Machine-learning estimates, not calculations

compound	symmetry	system	method	result
diamond cubic Si	Fd-3m	Cl_Si-Ge_Si pair	estimated HSE06	binding energy with the Fermi level at the conduction band's bottom 0.28 eV
monoclinic HfO2	P21/c	1NN complex of an extra H atom between lattice sites with Ti occupying one Hf site	ML-HSE06	binding energy for Ti_Hf(-1) + H_i(+1) → Ti_Hf–H_i(0) 0.57 eV
Hf0.5Zr0.5O2 in hafnia's polar orthorhombic form, with Hf and Zr in alternate (001) planes	-	F at an interstitial site adjacent to the Ti_Hf substitutional defect	ML-HSE06	binding energy at E_F = the conduction band's bottom 0.06 eV
4H-SiC	-	Co_i-Fe_i complex	ML-estimated HSE06	binding energy (positive if they attract) (Co_i(+1) + Fe_i(+1) → Co_i–Fe_i(+2)) -0.08 eV
wurtzite GaN	-	K_Ga-Li_Ga complex	estimated HSE06	binding energy with the Fermi level at the conduction band's bottom -1.49 eV
2H-MoS2	P63/mmc	Si on Mo's site next to Si on S's site	ML-HSE06	neutral binding energy 1.1 eV
rock-salt MgO	-	interstitial Li atom paired with Sn substituting for Mg at nearest-neighbour distance	surrogate HSE06	binding energy in the neutral charge state 0.82 eV
CaF2	Fm-3m	O_F-V_Ca complex	ML-predicted HSE06	binding energy of the complex formed via O_F(+1) + v_Ca(0) → O_F–v_Ca(+1) 2.71 eV
quartz-type GeO2	-	F on O's site next to Li on Ge's site	ML-estimated HSE06	binding energy (positive if they attract) (F_O(+1) + Li_Ge(0) → F_O–Li_Ge(+1)) 1.93 eV
corundum (Al2O3)	-	nearest-neighbour configuration of the C-on-Al substitution and an extra Mn atom between lattice sites	estimated HSE06	energy released by the reaction C_Al(-1) + Mn_i(0) → C_Al–Mn_i(-1) 4.02 eV
anatase (TiO2)	-	1NN complex of the W-on-Ti substitution with the C-on-O substitution	ML-predicted HSE06	complex binding energy for total charge +2 0.79 eV
cubic BAs	-	nearest-neighbour configuration of the Nb-on-B substitution and C occupying one As site	ML-HSE06	binding energy (positive if they attract) (between neutral defects) 2.34 eV
zinc-blende GaAs	F-43m	As_Ga-Ni_i pair	ML-estimated HSE06	pair binding energy for a Fermi level at the valence band's top -0.15 eV
C	Fd-3m	1NN complex of a single Ni atom replacing C with a single O atom replacing C	ML-predicted HSE06	binding energy (positive if they attract) (Fermi level at the conduction band's bottom) 3.16 eV
h-BN	-	Ti_B-V_B pair	estimated HSE06	energy released by the reaction Ti_B(0) + v_B(-1) → Ti_B–v_B(-1) 3.24 eV
Si2N2O	Cmc21	1NN complex of the Al-on-Si substitution with one Y atom in place of a host Si atom	estimated HSE06	binding energy (attraction positive) for Al_Si(0) + Y_Si(+1) → Al_Si–Y_Si(+1) 0.69 eV